Surrogate-model predictions

{"formula": "cadmium germanium arsenide (100) on top of strontium titanate (100)", "xc": "surrogate r²SCAN+rVV10", "interfacial work of separation [J m-2]": 0.72}
{"formula": "Im-3m V(100) on P-3m1 CaZn2P2(10-11)", "xc": "surrogate r²SCAN+rVV10", "remark": "this method failed a lab check: work of separation", "interfacial work of separation [J m-2]": 2.63}
{"formula": "P-3m1 La2O2S(0001) on R-3m MgCN2(01-12)", "xc": "surrogate r²SCAN+rVV10", "interfacial work of separation [J m-2]": 0.65}
{"formula": "Pm-3m YB6(111) on P42/mnm TaO2(101)", "xc": "surrogate r²SCAN+rVV10", "interfacial work of separation [J m-2]": 2.27}
{"formula": "I4/mcm W5Si3(110) on P63/mmc Re(0001)", "xc": "surrogate r²SCAN+rVV10", "interfacial work of separation [J m-2]": 5.36}
{"formula": "P4/mmm TiAl(001) on Fm-3m Li3Sb(100)", "xc": "surrogate r²SCAN+rVV10", "remark": "this method failed a lab check: work of separation", "interfacial work of separation [J m-2]": 1.91}
{"formula": "Mo3Te4(01-12) on top of FeNi3(110)", "xc": "surrogate r²SCAN+rVV10", "interfacial work of separation [J m-2]": 2.12}
{"formula": "cobalt disilicide (110) on top of TbHg(110)", "xc": "surrogate r²SCAN+rVV10", "interfacial work of separation [J m-2]": 3}
{"formula": "gallium selenide (0001) (P6_3/mmc) on top of bismuth oxysulfide (110)", "xc": "surrogate r²SCAN+rVV10", "interfacial work of separation [J m-2]": 0.26}
{"formula": "ε-GaSe(0001) on top of CuPN2(110)", "xc": "surrogate r²SCAN+rVV10", "interfacial work of separation [J m-2]": 0.36}
{"formula": "Pt(111) on Ta-ended TaN(0001) (tungsten carbide structure)", "xc": "surrogate r²SCAN+rVV10", "remark": "this method has passed no lab check, and failed one on pairs that react", "interfacial work of separation [J m-2]": 6.36}
{"formula": "strontium sulfide (100) on top of SrCuAs(10-10)", "xc": "surrogate r²SCAN+rVV10", "interfacial work of separation [J m-2]": 0.86}